Learned estimates of DFT results (not first-principles results):

CaVO2(NO4) [P21/c] by ML-r2SCAN meta-GGA => effective mass (holes) 10.0 m_0
TiRu4Ga5 [P-3m1], (01-12) facet by an ML model of the study of adsorption in HSE06 (starting from r2SCAN's structures) => E_ad of H using HSE06 -0.69 eV
cobalt tetraphosphide [P-1], (0 0 1) facet by ML-r2SCAN meta-GGA => work function Φ 5.23 eV
CaGd2SnO6 [R3] by ML-r2SCAN meta-GGA => high-frequency dielectric constant 3.92
Sc2HfC2Cl [P3m1] by ML-r2SCAN meta-GGA => formation energy -1.26 eV atom⁻¹
AcY7O12 [C2/c], O_i center by ML-HSE06 hybrid DFT (remark: further charges may be stable) => (0/1+) CTL above the VBM 0.57 eV
amorphous H36O31N19Si14 at 2.296 g/cm³ by ML-r2SCAN+rVV10 (remark: a learned potential made the glass) => formation energy E_f -1.33 eV atom⁻¹
Pu2Cd6Pb [P-3m1], (01-12) facet by ML-r2SCAN meta-GGA => γ_surf 0.73 J/m^2
ordered Cd0.2Zn0.8Se [I-4m2], As_Se center by ML-r2SCAN with HSE06 band edges (remark: further charges may be stable) => (1-/0) CTL above the VBM 0.66 eV
BaSi2O5 [C2/c] by ML-r2SCAN meta-GGA => effective mass (holes) 7.9 m_0
Cu3Ni4O12 [Im-3] by ML-HSE06 hybrid DFT => estimated band gap 0.00 eV
BaN2 [P21/c], S on N's site by ML-r2SCAN+rVV10 with HSE06 band edges (remark: further charges may be stable) => (0/1+) CTL above the VBM 0.73 eV
platinum diselenide [P-3m1], N_Se center by ML-DD-RSH-CAM (remark: further charges may be stable) => (0/1+) CTL above the VBM 0.01 eV
KCa8Al5Sb4S10 [I-42d] by ML-HSE06 hybrid DFT => high-frequency dielectric constant 5.99
La3SnSi [I4/mcm], (101) surface by ML-r2SCAN+rVV10 => work function Φ 2.90 eV
Cr2VS4 [C2/m] by ML-r2SCAN and HSE06 => static dielectric constant ε_0 11.6